* CrH2N4SO4 (Cmce): ML-r2SCAN + spin-orbit coupling energy separation of the spin-split valence bands 0.00 meV